1. Pt<sub>6</sub>TeTi (I4/mmm): ML-r2SCAN ħω_p (r²SCAN) 3.66 eV
2. Sr2CdScSe5 (Cmc21): ML-r2SCAN+rVV10 ħω_p 1.62 eV